{"formula": "ML GaS/HfTe₂", "xc": "ML-r2SCAN+rVV10 with HSE06 band edges", "remark": "this method failed a lab check", "n-type Schottky barrier [eV]": 1.27}
{"formula": "ML ZrNCl/Fe(110)", "xc": "ML-r2SCAN+rVV10 with HSE06 band edges", "remark": "this method failed a lab check", "n-type Schottky barrier [eV]": 0.07}